| formula | theory | remark | gravimetric density [g/cm³] |
|---|---|---|---|
| Cu65Fe20B15 metallic glass | ML-r2SCAN | a learned potential made the glass | 8.2 |
| amorphous silicon titanium oxide (Ti/(Si+Ti) = 0.13) | ML-r2SCAN+rVV10 | a learned potential made the glass | 2.3 |
| a-(HfO2)0.83(Ta2O5)0.14(La2O3)0.029 | ML-r2SCAN+rVV10 | a learned potential made the glass | 9.0 |
| a-(Ga2O3)0.37(HfO2)0.534(SnO2)0.096 | ML-r2SCAN+rVV10 | a learned potential made the glass | 7.1 |